# Surrogate-model predictions for known or invented materials (not simulated directly)

Ruddlesden-Popper dicalcium manganate [I4$_1$/acd, tetragonal] | ML-HSE06 | electronic permittivity 4.96
LiBS2 [I-42d] | ML-r2SCAN | electronic permittivity 5.12
MgBeV$_4$O$_{12}$ [P$\bar{1}$, triclinic] | ML-r2SCAN | electronic permittivity by r2SCAN 3.84
La$_3$UO$_6$Br$_3$ [P6$_3$/m, hexagonal] | ML-HSE06 | electronic permittivity 4.53
FrCeTe2 [R-3m] | ML-r²SCAN and r²SCAN+rVV10 | electronic permittivity 5.57
CsYS$_2$ [P6$_3$/mmc, hexagonal] | ML-r²SCANh | electronic permittivity 4.44
Ca$_2$Ge$_3$S$_8$ [C2/m, monoclinic] | ML-r2SCAN | electronic permittivity by r2SCAN 6.43
NbNS [P213] | ML-r2SCAN | electronic permittivity 14.3